Machine-learning estimates for known or invented materials (not calculations)

Within ML-r2SCAN+rVV10, P-6m2 WC(10-11) on R-3m NaHF2(01-12) (remark: this method failed a lab check) is found to have a work of interfacial separation of 0.8 J/m².

Within ML-DFT-r2SCAN, Ta₀.₅₄La₀.₂₇Zn₀.₁₉O₁.₉₄₅ glass (remark: a learned potential made the glass) is found to have a static dielectric constant of 20.

A (001)-oriented surface of La₆Ta₄Ge₂N₃ [No. 99] was studied in ML-DFT-r2SCAN, where its γ_surf equals 0.6 J/m².

Within ML-DFT-r2SCAN, Al at infinite dilution in palladium is found to have a ΔH_sol (elemental solute reference) of -2.7 eV.

Within ML-RPBE, a (010)-oriented surface of Fe₃Rh₅ [No. 65] is found to have a N adsorption energy (RPBE) of -0.3 eV.

Al₀.₅₉Hf₀.₃₁Si₀.₁O₁.₇₀₅ glass was studied in ML-DFT-r2SCAN (remark: a learned potential made the glass), where its static dielectric constant equals 11.

Sr₃Ru [No. 62] was studied in ML-DFT-r2SCAN, where its electron-phonon resistivity at 300 K equals 59 uOhm cm.

Within ML-r2SCAN+rVV10, the CaZrO₃(001)/Hf(0001) interface (remark: this method failed a lab check) is found to have a work of separation (WoS) of 2.2 J/m².

amorphous Si74B26 oxynitride with 30% N was studied in ML-DFT-r2SCAN (remark: a learned potential made the glass), where its static dielectric constant equals 4.7.

Within ML-DFT-r2SCAN, BaRu₄P₁₂ [No. 1] is found to have a predicted band gap of 0.4 eV.

Within ML-r2SCAN+rVV10, YUSbO₆ [No. 33] is found to have a predicted band gap of 1.6 eV.

R-3m KNdS2(10-14) on Cmce Ba2PdF6(100) was studied in ML-r2SCAN+rVV10 (remark: this method failed a lab check), where its work of interfacial separation equals 0.9 J/m².

LuNiCu [No. 62] was studied in ML-DFT-PBEsol, where its compression modulus equals 119 GPa.

Within ML-vdW-DF3-opt2, MgZrAs2 [R-3m] is found to have a formation energy per atom of -0.9 eV per atom.

the β-Al₀.₂₅Ga₁.₇₅O₃/β-Ga₂O₃ heterojunction, coherently strained to (2̄01)-oriented β-AlIn₀.₂₅Ga₀.₇₅O₃ was studied in an ML model of a dielectric-dependent hybrid + spin-orbit coupling (remark: this method failed a lab check), where its band offset VBM(β-Al₀.₂₅Ga₁.₇₅O₃) − VBM(β-Ga₂O₃) equals 0.0 eV.

CsRb₃TiTeS₃ [No. 65] was studied in ML-r2SCAN+rVV10, where its predicted band gap equals 2.2 eV.

Sᵢ diffusion in Er₂HfS₅ [No. 62] (path: the easiest) was studied in ML-r2SCAN on a learned potential's paths, where its migration energy ΔEm equals 0.5 eV.

K vacancy in K2GeSe3 [P-1] (in the growth that favours it most) was studied in ML-r2SCAN+rVV10 with HSE06 band edges (remark: further charges may be stable), where its defect formation enthalpy with the Fermi energy at midgap equals 0.6 eV.

A neutral vacant selenium site in CaBi₂Se₄ [No. 166] (at the Se-rich extreme) was studied in ML-r2SCAN+rVV10, where its energy of formation equals 2.2 eV.

Mg7NiO8 [R-3m] was studied in ML-r2SCAN+U and HSE06, where its static k value equals 9.

Within ML-r2SCAN+rVV10 with HSE06 band edges, the P6₃mc Ru₇B₃(0001)/P4₂/mnm SnO₂(100) interface, coincidence cell 2 (remark: this method failed a lab check) is found to have an n-type Schottky barrier of -0.2 eV.

Within ML-DFT-r2SCAN, C₂₆H₃₄O₈ [No. 1] is found to have a high-frequency relative permittivity of 2.6.

Within ML-DFT-r2SCAN, Si₀.₇₈La₀.₂₂O₁.₈₉ glass (remark: a learned potential made the glass) is found to have an energy of formation (E_form) of -3.1 eV per atom.

Within ML-DFT-r2SCAN, a (100)-oriented surface of CrFe₃ [No. 221] is found to have a ΔE_CO* (r2SCAN) of -2.2 eV.